{"compound": "Cd2TeSe", "space_group": "No. 10", "method": "ML-r²SCAN", "phonon free energy Fph(298 K) [meV per atom]": -65}
{"compound": "C10H4N2S4", "space_group": "No. 14", "method": "ML-r²SCAN", "phonon free energy Fph(298 K) [meV per atom]": 139}
{"compound": "Pb2Np2O7", "space_group": "No. 11", "method": "ML-r²SCAN", "phonon free energy Fph(298 K) [meV per atom]": 5}
{"compound": "HfVO4F", "space_group": "No. 12", "method": "ML-r²SCAN", "phonon free energy Fph(298 K) [meV per atom]": 41}
{"compound": "Ba2BiFeSe5", "space_group": "No. 62", "method": "ML-r²SCAN+rVV10", "phonon free energy Fph(298 K) [meV per atom]": -53}
{"compound": "KZrAsSe", "space_group": "No. 160", "method": "ML-r²SCAN", "phonon free energy Fph(298 K) [meV per atom]": -34}
{"compound": "Li2Tl2US4", "space_group": "No. 12", "method": "ML-r²SCAN", "phonon free energy Fph(298 K) [meV per atom]": -32}
{"compound": "BaInSnAuS12", "space_group": "No. 74", "method": "ML-r²SCAN", "phonon free energy Fph(298 K) [meV per atom]": -14}
{"compound": "Si3P4", "space_group": "No. 220", "method": "ML-r²SCAN", "phonon free energy Fph(298 K) [meV per atom]": 32}
{"compound": "Ra2As6O11", "space_group": "Cmm2", "method": "ML-r²SCAN", "phonon free energy Fph(298 K) [meV per atom]": 17}
{"compound": "SrPdSb2O6", "space_group": "Cc", "method": "ML-r²SCAN", "phonon free energy Fph(298 K) [meV per atom]": 26}
{"compound": "Ag3GeF7", "space_group": "No. 8", "method": "ML-r²SCAN", "phonon free energy Fph(298 K) [meV per atom]": -11}
{"compound": "Sc3Ag2Ge2Te4", "space_group": "No. 225", "method": "ML-r²SCAN", "phonon free energy Fph(298 K) [meV per atom]": -49}
{"compound": "Li4Si3Ge2O11", "space_group": "Pmma", "method": "ML-r²SCAN", "phonon free energy Fph(298 K) [meV per atom]": 67}
{"compound": "Y3Ni4Ge4", "space_group": "No. 71", "method": "ML-r²SCAN", "phonon free energy Fph(298 K) [meV per atom]": -22}
{"compound": "KBe2(BO3)F2", "space_group": "R32", "method": "ML-r²SCAN", "phonon free energy Fph(298 K) [meV per atom]": 74}
{"compound": "Ca4Ni3O10", "space_group": "No. 61", "method": "ML-r²SCAN", "phonon free energy Fph(298 K) [meV per atom]": 41}
{"compound": "Rb2Sr2ZnSnI6F6", "space_group": "No. 2", "method": "ML-r²SCAN+rVV10", "phonon free energy Fph(298 K) [meV per atom]": -48}
{"compound": "LaTa4Re3As4", "space_group": "No. 30", "method": "ML-r²SCAN", "phonon free energy Fph(298 K) [meV per atom]": -23}
{"compound": "Sc2TiO5", "space_group": "No. 14", "method": "ML-r²SCAN", "phonon free energy Fph(298 K) [meV per atom]": 50}
{"compound": "Mg4GeS6", "space_group": "No. 9", "method": "ML-r²SCAN+rVV10", "phonon free energy Fph(298 K) [meV per atom]": 3}
{"compound": "KSrCrF6", "space_group": "No. 12", "method": "ML-r²SCAN+U", "phonon free energy Fph(298 K) [meV per atom]": 6}
{"compound": "TiO5", "space_group": "No. 63", "method": "ML-r²SCAN+rVV10", "phonon free energy Fph(298 K) [meV per atom]": 47}
{"compound": "La4As2O3", "space_group": "No. 12", "method": "ML-r²SCAN+rVV10", "phonon free energy Fph(298 K) [meV per atom]": -16}